Machine-learning estimates, not calculations

monoclinic HfO2, nearest-neighbour configuration of Sr substituting for Hf and a single Al atom replacing Hf by surrogate HSE06 → complex binding energy for total charge 0 1.73 eV
HfZrO4 (Pc), single Cu interstitial and an interstitial Be atom side by side, an ordered alloy by ML-predicted HSE06 (remark: shallow levels aren't counted) → transition level above valence band (+1/-1) 4.73 eV